Please note that all values here are machine-learned estimates of the indicated method's results, not actual calculations or measurements. Some random noise has been added.

Entry for an Au–Ca defect pair (Au_Ge–Ca_Si) in zinc blende SiGe (long-range-ordered alloy): surrogate HSE06 hybrid DFT binding energy of the complex (energy cost of separating the pair) for neutral pair from neutral constituents = about 1.6 eV.
Applied to a defect pair of Mn in an interstitial position and substitutional Se on the Si site in zinc-blende Si₀.₅Ge₀.₅ (long-range-ordered alloy), surrogate HSE06 hybrid DFT gives the binding energy Eb (> 0 is attractive) for neutral defects as 0.7 eV.
Modelling a single BeV defect in diamond cubic Si (Fd-3m) after capturing an extra Mo atom between lattice sites with surrogate HSE06 hybrid DFT, one finds that the trap binding energy (last interstitial only, all species neutral, positive if trapped) is 2.77 eV.
Evaluating the trapping energy (energy released when the neutral cluster binds one more neutral interstitial) for one Co atom in an interstitial position trapped by the dopant-decorated vacancy MgV in Ge with surrogate HSE06 hybrid DFT gives 2.5 eV.
Method: surrogate HSE06 hybrid DFT; property: association energy for neutral pair from neutral constituents (positive if bound); structure: Cl on Si's site next to interstitial Cu in diamond cubic Si (Fd-3m); value: 1.65 eV.
Modelling an oxygen interstitial defect next to a tungsten interstitial defect in diamond-cubic germanium with surrogate HSE06 hybrid DFT, one finds that the binding energy of the complex (> 0 is attractive) for neutral defects is 0.55 eV.
